Co₂MnSi(110)/Li₃Sb(111) interface / ML-r2SCAN+rVV10 with HSE06 band edges (remark: this method failed a lab check) / φ_Bn 0.53 eV
TiAlN₂(001) [rock salt (100)]/tetragonal GeO₂(110) interface, lattice match 3 / ML-r2SCAN+rVV10 with HSE06 band edges (remark: this method failed a lab check) / φ_Bn 0.12 eV